Machine-learning estimates, not calculations

Formula  Space group  System  Theory  Result
c-Si  -  Pd-C pair (Pd(Si)–C(Si))  ML-predicted HSE06  binding energy for C(Si)⁰ + Pd(Si)⁻¹ -> (C(Si)–Pd(Si))⁻¹ (positive = bound) 0.52 eV
HfO2  Pca21  Ta on Hf's site next to interstitial Co  ML-predicted HSE06  binding energy for Ta(Hf)⁰ + Coᵢ⁻¹ -> (Ta(Hf)–Coᵢ)⁻¹ (positive = bound) 0.78 eV
2H-WSe₂  -  Zr-N pair (Zr(W)–N(Se))  ML-HSE06  binding energy for N(Se)⁰ + Zr(W)⁻¹ -> (N(Se)–Zr(W))⁻¹ (positive = bound) 0.53 eV
cassiterite (SnO₂)  -  Ga-C pair (Ga(Sn)–C(O))  ML-HSE06  binding energy for C(O)⁺² + Ga(Sn)⁻¹ -> (C(O)–Ga(Sn))⁺¹ (positive = bound) 1.75 eV
BN  F-43m  Na on B's site next to P on B's site  ML-predicted HSE06  binding energy for p-type limit, EF = Ev (positive = bound) 0.42 eV
cubic MgO  Fm-3m, No. 225  Ge-B pair (Ge(Mg)–B(Mg))  ML-estimated HSE06  binding energy for B(Mg)⁺¹ + Ge(Mg)⁺² -> (B(Mg)–Ge(Mg))⁺³ (positive = bound) 0.15 eV
wurtzite AlN  P6₃mc, No. 186  Zr-Lu pair (Zr(Al)–Lu(Al))  estimated HSE06  binding energy for neutral defects (positive = bound) 0.32 eV
CuAu-I ordered InGaAs2  P-4m2  Al on Ga's site next to Sc on In's site, an ordered alloy  ML-estimated HSE06  binding energy for n-type limit, EF = Ec (positive = bound) -0.04 eV
α-Al₂O₃  -  Cu-Cl pair (Cuᵢ–Cl(O))  surrogate HSE06  binding energy for Cl(O)⁺¹ + Cuᵢ⁺³ -> (Cl(O)–Cuᵢ)⁺⁴ (positive = bound) -0.77 eV
wurtzite GaN  -  Mn-Mn pair (Mn(Ga)–Mn(Ga))  ML-HSE06  binding energy for neutral defects (positive = bound) 0.56 eV
zinc-blende GaAs  F-43m, No. 216  W-N pair (W(Ga)–N(As))  ML-predicted HSE06  binding energy for neutral defects (positive = bound) 0.54 eV
zinc-blende ZnS  F-43m, No. 216  Cu-Ag pair (Cuᵢ–Ag(Zn))  estimated HSE06  binding energy for neutral defects (positive = bound) 3.25 eV